Ge17As5S23Te55 glass by ML-r2SCAN+D3 (remark: a learned potential made the glass) => predicted bandgap without tail states 1.16 eV
Sr5Bi2OS (Pc, no. 7) by ML-r2SCAN+rVV10 => predicted energy band gap 1.16 eV
ScOBr (P4/nmm, no. 129), selenium-on-oxygen substitution (SeO) by ML-r2SCAN with HSE06 band edges (remark: further charges may be stable) => trap level Et − Ev (+1/0) 1.05 eV
In0.3125Ga0.6875P0.1875Sb0.8125/In0.375Al0.625As0.5Sb0.5 on GaSb(001) by ML-HSE06 with spin–orbit coupling (remark: this method failed a lab check) => conduction band offset of In0.375Al0.625As0.5Sb0.5 with respect to In0.3125Ga0.6875P0.1875Sb0.8125 0.34 eV
amorphous Ge10Sb14Te76 by ML-r2SCAN+D3 (remark: a learned potential made the glass) => predicted bandgap without tail states 0.89 eV
ScRe2 on a β-Ga2O3(001) substrate by ML-DFT-r2SCAN => interfacial energy -2.04 J/m2
Ti2SiTe2 (R-3m, no. 166) by ML-DFT-HSE06 => predicted energy band gap 0.00 eV
LiGa(CN)4 (P-43m, no. 215) by ML-DFT-HSE06 => predicted energy band gap 7.64 eV